According to ML-HSE06 + spin-orbit coupling, the InxAl1−xAs (x = 0.625)/ZnS1−xTex (x = 0.625) interface, strained to InP (001) has an estimated band gap of ZnS0.375Te0.625 of 1.8 eV.